Neural-network predictions for materials that may not exist:

ML-DFT-r2SCAN run on Si0.49P0.28La0.14Ca0.09O1.98 glass (remark: a learned potential made the glass) finished: zero-frequency dielectric constant = 6.81
ML-DFT-r2SCAN run on amorphous Zr69Cu17Lu8Ba6 oxide (remark: a learned potential made the glass) finished: zero-frequency dielectric constant = 21.1
ML-DFT-r2SCAN run on hafnium yttrium oxynitride glass (Hf0.6Y0.4O0.669N0.754) (remark: a learned potential made the glass) finished: zero-frequency dielectric constant = 22.9
ML-DFT-r2SCAN run on Si0.78Te0.22Ox glass (remark: a learned potential made the glass) finished: zero-frequency dielectric constant = 5.74